crystal; symmetry; case; method; work function Φ [eV]
ErPd3Be2; Imma, No. 74; (130) surface plane; ML-PBEsol; 4.18